| Compound | Symmetry | Method | Predicted energy band gap [eV] |
|---|---|---|---|
| Y3PtRh3 | C2/c | ML-r2SCAN | 0.00 |